| formula | space group | method | absorption of a small sphere in water (700 to 1350 nm) [μm²/μm³] |
|---|---|---|---|
| HfCo2SiB | I4mm | ML-r2SCAN | 5.3 |
| PdGaAs | F-43m | ML-r2SCAN | 6.7 |
| PdZr2Rh3 | P4/mmm | ML-r2SCAN | 4.7 |
| HfV5Zn6 | Pmn21 | ML-r2SCAN | 4.0 |
| Y3PTe2 | C2/m | ML-r2SCAN | 16 |
| Mn3FeAl4 | P4/mmm | ML-r2SCAN | 5.2 |
| Ca4Th6Ni10Sb5Rh15 | I4/m | ML-r2SCAN | 4.7 |
| Sc4AuCSb | Cmcm | ML-r2SCAN | 6.2 |
| Nb2Ag3Zn | P63/mmc | ML-r2SCAN | 4.1 |
| TiV2PtN | P4/mmm | ML-r2SCAN | 3.8 |
| Mg2CuAu4 | I4/mmm | ML-r2SCAN | 2.9 |
| TiCoIrPt | Pmmm | ML-r2SCAN | 2.7 |
| Ho2Zr3Mn2GaRh5 | Amm2 | ML-r2SCAN | 4.8 |
| Sc2MgRh4Ge3 | P-4m2 | ML-r2SCAN | 6.0 |
| ZrTiN3 | Cmcm | ML-r2SCAN | 8.1 |
| YB2CuGa4 | R-3m | ML-r2SCAN | 4.7 |
| Sc4Au2ZnGa | R-3m | ML-r2SCAN | 11 |
| Zr4Mo | Imma | ML-r2SCAN | 4.5 |
| CaLaPt5Ge2 | P4/mmm | ML-r2SCAN | 4.0 |
| ScNiAu6 | C2/m | ML-r2SCAN | 5.0 |
| Np8Mn4Te5S6 | R3 | ML-r2SCAN+rVV10 | 4.5 |
| Cu4BiSi | F-43m | ML-r2SCAN | 4.0 |
| YNiGa | Pnma | ML-r2SCAN | 5.8 |
| Ba7Ge3C2 | Cmmm | ML-r2SCAN | 5.9 |